Machine-learning estimates, not calculations

ML-predicted HSE gives As_O-N_O in m-O2Zr (remark: shallow levels aren't counted) a (0/−2) level relative to the valence band maximum of 3.13 eV.
ML-estimated HSE gives Be on Hf's site next to Si on O's site in monoclinic HfO2 (P21/c) (remark: shallow levels aren't counted) a (−3/−4) level relative to the valence band maximum of 4.29 eV.
surrogate HSE predicts that Au_C-Cl_C in 4H-CSi (remark: shallow levels aren't counted) has a (+2/+1) level relative to the valence band maximum of 1.37 eV.
ML-predicted HSE predicts that As on Sn's site next to Na on Sn's site in rutile SnO2 (P42/mnm) (remark: shallow levels aren't counted) has an acceptor ionization energy (0/−1) of 0.98 eV.
ML-estimated HSE gives Ti on W's site next to interstitial F in 2H-WSe2 (P63/mmc) (remark: shallow levels aren't counted) a (−1/−2) level relative to the valence band maximum of 0.69 eV.
surrogate HSE predicts that As_Ti-Mo_Ti in rutile (O2Ti) (remark: shallow levels aren't counted) has a (+2/0) level relative to the valence band maximum of 2.72 eV.
surrogate HSE gives Ga_Al-W_Al in AlN (remark: shallow levels aren't counted) a (+3/+2) level relative to the valence band maximum of 1.58 eV.
ML-predicted HSE gives Ca_Ge-Ca_Ge in α-quartz GeO2 (P3_121) (remark: shallow levels aren't counted) a (−3/−4) level relative to the valence band maximum of 4.28 eV.
ML-predicted HSE gives Ga on Al's site next to S on O's site in α-Al2O3 (R-3c) (remark: shallow levels aren't counted) a (+2/0) level relative to the valence band maximum of 1.59 eV.
surrogate HSE predicts that F_O-Mn_i in MgO (remark: shallow levels aren't counted) has a (+3/+2) level relative to the valence band maximum of 2.59 eV.
surrogate HSE gives Sc on Hf's site next to interstitial K in HfZrO4 (Pc) (an ordered alloy) (remark: shallow levels aren't counted) a (+1/0) level relative to the valence band maximum of 0.55 eV.
surrogate HSE gives Nb_Ga-Si_Ga in GaN (remark: shallow levels aren't counted) a (+2/+1) level relative to the valence band maximum of 2.21 eV.
ML-HSE predicts that Al_C-Li_i in diamond (C) (remark: shallow levels aren't counted) has a (+1/0) level relative to the valence band maximum of 0.29 eV.
ML-estimated HSE gives C_Si-Mn_i in Si (remark: shallow levels aren't counted) a (+2/+1) level relative to the valence band maximum of 0.25 eV.
ML-estimated HSE gives Se_N-V_Si in beta-N4Si3 (remark: shallow levels aren't counted) a (−1/−2) level relative to the valence band maximum of 2.98 eV.
surrogate HSE predicts that Y_In-O_i in GaInO4Zn (P2/m) (compositionally ordered alloy) (remark: shallow levels aren't counted) has a (+2/+1) level relative to the valence band maximum of 0.26 eV.